{"formula": "AuPt2Te", "sg": "R-3m", "xc": "ML-r2SCAN+rVV10", "lightness (L*)": 81.2}
{"formula": "W4Ni2GaAl10", "sg": "No. 139", "xc": "ML-DFT (r2SCAN)", "lightness (L*)": 75.2}
{"formula": "Mo2Pd4Au3", "sg": "P-1", "xc": "ML-DFT (r2SCAN)", "lightness (L*)": 82.9}
{"formula": "Sc3ZnO", "sg": "Pm-3m", "xc": "ML-DFT (r2SCAN)", "lightness (L*)": 79.7}
{"formula": "InRhRuTi", "sg": "No. 216", "xc": "ML-DFT (r2SCAN)", "lightness (L*)": 77.5}
{"formula": "SnNbCa6", "sg": "No. 189", "xc": "ML-DFT (r2SCAN)", "lightness (L*)": 78.5}
{"formula": "Ru4Al5La9", "sg": "No. 123", "xc": "ML-DFT (r2SCAN)", "lightness (L*)": 79.2}
{"formula": "SrAg4Ga2", "sg": "Cmmm", "xc": "ML-DFT (r2SCAN)", "lightness (L*)": 84.3}
{"formula": "Al5Ir4Pd", "sg": "No. 146", "xc": "ML-DFT (r2SCAN)", "lightness (L*)": 74.3}
{"formula": "Zr6C2PSe3", "sg": "No. 12", "xc": "ML-DFT (r2SCAN)", "lightness (L*)": 69.9}
{"formula": "Ba2RuPt3Sn4", "sg": "P-4m2", "xc": "ML-DFT (r2SCAN)", "lightness (L*)": 79.8}
{"formula": "Hf6PtSb2", "sg": "P-62m", "xc": "ML-DFT (r2SCAN)", "lightness (L*)": 78.4}
{"formula": "Ni4BaP2", "sg": "No. 136", "xc": "ML-DFT (r2SCAN)", "lightness (L*)": 76.2}
{"formula": "Yb2Au3Ge2", "sg": "R-3m", "xc": "ML-DFT (r2SCAN)", "lightness (L*)": 78.3}
{"formula": "BaZr3Ga12", "sg": "Pmm2", "xc": "ML-DFT (r2SCAN)", "lightness (L*)": 82.2}
{"formula": "Ba2Hf2ZrFe4Cu3", "sg": "Fmmm", "xc": "ML-DFT (r2SCAN)", "lightness (L*)": 77.3}